Source of all values: a machine-learned model estimating the named method's output, not calculations or measurements. Some random noise has been added.

For the segregation energy (dopant energy at the best interface site minus that inside the semiconductor) for a single Ge atom replacing Si at the boundary between Si(111) and a film of YIn (relaxed from COD 1539397) (remark: an idealized interface), the ML-r2SCAN value is -0.6 eV.
The ML-r2SCAN data give the interfacial dopant segregation energy for an extra Sc atom between lattice sites at the buried interface of Ta (bcc)-covered Si(001) (remark: an idealized interface) as -2.19 eV.
Within ML-r2SCAN, the interface segregation energy (lowest-energy interface site minus semiconductor bulk site) for one Pt atom in an interstitial position in the interfacial region of TiGe2/SiGe(001) (remark: an idealized interface) comes to about -2.6 eV.
If ML-r2SCAN is used for N on the Si sublattice at the interface of SiGe(110) with an overlayer of IrSi (remark: an idealized interface), the resulting interfacial segregation energy (energy at the preferred interface site, taking the semiconductor interior as zero) is about -2.0 eV.
We report the ML-r2SCAN interfacial segregation energy for Be occupying one Si site at the In/SiGe(001) interface (remark: an idealized interface) as -0.2 eV.
Next is Be occupying one Si site placed at the HfH2 (relaxed from COD 2310961)-on-Si(111) interface (remark: an idealized interface), where ML-r2SCAN puts the interfacial segregation energy at -1.3 eV.
In ML-r2SCAN, the segregation energy (energy change on moving the dopant from inside the semiconductor to its most stable interface site) associated with Se occupying one Ge site at the plane of contact between Ni3Sn4 (relaxed from COD 2106093) and Ge(110) (remark: an idealized interface) is -2.1 eV.
The table lists the ML-r2SCAN segregation energy (best interface site versus semiconductor bulk, negative values favour pile-up) for substitutional Sb at the interface of NiSb on Si(001) (remark: an idealized interface) as -0.7 eV.
Estimated best-site segregation energy for a single Zr interstitial at the boundary between Ge(110) and a film of Ru2Si (Co2Si type) (remark: an idealized interface) (ML-r2SCAN): about -2.7 eV.
If ML-r2SCAN is used for an interstitial Mn atom placed at the Rh2Si-on-Si(111) interface (remark: an idealized interface), the resulting segregation energy is -2.17 eV.
What does ML-r2SCAN give for the solute segregation energy (energy with the dopant at its preferred interface site less that with it in the semiconductor) of substitutional As on the Si site where Pd meets Si(001) (remark: an idealized interface)? about -1.2 eV.
What does ML-r2SCAN give for the interfacial segregation energy of the Mg-on-Si substitution at the interface between VGe2 and Si(001) (remark: an idealized interface)? -2.91 eV.
In the case of Zn at an interstitial site at the buried interface of ScCu2Ga-covered Ge(001) (remark: an idealized interface), the segregation energy from ML-r2SCAN is -2.23 eV.
When the ErSi (CrB type)/Ge(110) interface with Sb at a site normally held by Ge (remark: an idealized interface) is treated with ML-r2SCAN, the segregation energy (minimum dopant energy over interface sites minus its energy within the semiconductor) is about -1.1 eV.
The ML-r2SCAN prediction for the best-site segregation energy (interface minus semiconductor interior) of substitutional Se on the Si site at the Si(110) face beneath a layer of Ca (remark: an idealized interface) is about -2.3 eV.
Going by ML-r2SCAN, the solute segregation energy (energy with the dopant at its preferred interface site less that with it in the semiconductor) for an extra Fe atom between lattice sites at an interface site in the Gd/Si(001) stack (remark: an idealized interface) should be about -2.3 eV.
